These calculated values have been blurred a little, so none is exact

m-HfO2, complex of the Ta-on-Hf substitution and Y substituting for Hf at nearest-neighbour separation by approximate HSE06 -> 0/-1 ionization level above the VBM 4.67 eV
silicon, 1NN complex of Au on the Si sublattice with the Li_i defect by approximate HSE06 -> ε(-1/-2) referenced to the valence band edge 1.19 eV
HfZrO4 [Pc], nearest-neighbour configuration of substitutional Y on the Zr site and a single H interstitial, an ordered alloy by approximate HSE06 -> transition level above valence band (+1/0) 0.27 eV